Surrogate-model predictions

Crystal & Space group & System & Functional & Remark & Result \\
\hline
rock salt MgO & - & interstitial vanadium paired with interstitial K & estimated HSE06 hybrid DFT & shallow levels aren't counted & (2+/+) double donor level below the conduction band 1.45 eV \\
sapphire (Al2O3) & - & Be on the Al site paired with a Zn atom occupying an Al site & ML-predicted HSE06 & shallow levels aren't counted & energy of the -1/-2 transition below the conduction band bottom 6.26 eV \\
zinc-blende ZnSe & F-43m & complex of Sb in place of one Zn atom and an extra, interstitial Na atom & ML-predicted HSE06 & shallow levels aren't counted & +2/+1 transition level relative to the CBM (downward) 0.91 eV \\
monoclinic ZrO2 & - & complex of a Sn_Zr substitution and Ta replacing a Zr atom & ML-HSE06 & shallow levels aren't counted & E_C − ε(-1/-2) 0.29 eV \\
rhombohedral perovskite LaAlO3 & - & interstitial H next to interstitial Ni & ML-HSE06 & shallow levels aren't counted & E_C − ε(+4/+3) 4.66 eV \\
c-BN & - & Ti_B-K_i complex & surrogate HSE06 & shallow levels aren't counted & charge transition level (+1/0) below the conduction band minimum 1.66 eV \\
crystalline InGaZnO4, with Ga and Zn ordered in rows & - & substitutional Ag on the In sublattice paired with a W atom occupying an In site & ML-HSE06 & shallow levels aren't counted & charge transition level (+1/0) below the conduction band minimum 0.26 eV \\
silicon & - & Pd on Si's site next to interstitial N & ML-predicted HSE06 & shallow levels aren't counted & +1/0 transition level relative to the CBM (downward) 0.76 eV \\
anatase (TiO2) & - & Si substituting for Ti directly beside substitutional F on the O site & ML-HSE06 & shallow levels aren't counted & +2/+1 level below the conduction band minimum 3.09 eV \\
m-HfO2 & - & Y_Hf-Na_i complex & surrogate HSE06 & shallow levels aren't counted & charge transition level (+1/0) below the conduction band minimum 5.4 eV \\